Estimates for ideal, clean interfaces

{"formula": "orthorhombic LaOS(110) on a cubic HfO2(111) substrate", "xc": "estimated r²SCAN+rVV10", "W_sep [J m⁻²]": 0.8}
{"formula": "rhombohedral LaAlO3(10-14) on an orthorhombic FeP2(010) substrate", "xc": "estimated r²SCAN+rVV10", "W_sep [J m⁻²]": 1.1}
{"formula": "cubic Mo3Si(100) on a cubic HfN(100) substrate", "xc": "estimated r²SCAN+rVV10", "W_sep [J m⁻²]": 3}
{"formula": "orthorhombic FeAl3Si2(100) on a cubic ErAs(100) substrate", "xc": "estimated r²SCAN+rVV10", "W_sep [J m⁻²]": 1.3}